Estimated by a model fitted to DFT

Compound, Symmetry, Case, Theory, Result
dicopper oxide, No. 224, C-C pair (C_O–C_i), estimated HSE06, pairing energy (> 0 is attractive) for (C_O–C_i) (q = +1) formed from C_O (q = 0) + C_i (q = +1) 2.9 eV
bixbyite indium sesquioxide, No. 206, Ti-Cu pair (Ti_In–Cu_i), ML-HSE06, pairing energy (> 0 is attractive) for neutral defects -0.08 eV